Estimated by a model fitted to DFT

When orthorhombic yttrium borate (100)/tetragonal boron phosphate (100) is calculated with ML-estimated r2SCAN+rVV10, the work of separation is 0.83 J/m².

We ran ML-estimated r2SCAN+rVV10 on hexagonal Hf3Al3C5 (0001)/tetragonal La2Pd2O5 (110) (remark: this method failed a lab check: work of separation) and found that its work of separation is 2.94 J/m².

We ran ML-estimated r2SCAN+rVV10 on C15 ScNi2 (100)/orthorhombic red lead (100) (remark: this method failed a lab check: work of separation) and found that its work of separation is 3.85 J/m².

When h-YInO3 (10-10)/delafossite cuprous chromite (1-102) is calculated with ML-estimated r2SCAN+rVV10, the work of separation is 1.35 J/m².

We ran ML-estimated r2SCAN+rVV10 on CsCl-type TbZn (110)/fcc lead (111) and found that its work of separation is 1.54 J/m².

When tetragonal silver indium sulfide (101)/tetragonal actinium oxybromide (001) is calculated with ML-estimated r2SCAN+rVV10, the work of separation is 0.24 J/m².

When hexagonal LiPd (0001)/rhombohedral KDyS2 (10-14) is calculated with ML-estimated r2SCAN+rVV10 (remark: this method failed a lab check: work of separation), the work of separation is 1.35 J/m².

When P-3m1 Ni2In3(10-10) on R-3m RbPrSe2(0001) is calculated with ML-estimated r2SCAN+rVV10 (remark: this method failed a lab check: work of separation), the work of separation is 0.5 J/m².